# Properties predicted by machine learning for known or invented materials (not first-principles results)

When Sc$_2$MnAlC (P4/mmm, no. 123) is calculated with ML-r2SCAN meta-GGA, the shear elastic modulus is 87 GPa. When WMo deposited on Al$_2$O$_3$ is calculated with ML-r2SCAN meta-GGA (remark: a learned potential made the glass), the unrelaxed work of adhesion is 2.33 J/m2.